Machine-learning estimates, not calculations

Q: What does ML-HSE06 give for N replacing an O atom beside Be at a Mg site in MgO [Fm-3m] (remark: shallow levels aren't counted)?
A: The distance of the +4/+3 level below the conduction band is 6.5 eV.

Q: What does surrogate HSE06 give for a complex of Mg on the Si site and Sn replacing a C atom in 4H-SiC [P63mc] (remark: shallow levels aren't counted)?
A: The 0/-1 level below the conduction band minimum is 1.36 eV.

Q: What does ML-estimated HSE06 give for the first-neighbour pair formed by P at a site normally held by Zn and Fe occupying one In site in InGaZnO4 [P2/m] (an ordered alloy) (remark: shallow levels aren't counted)?
A: The distance of the +1/0 level below the conduction band is 0.4 eV.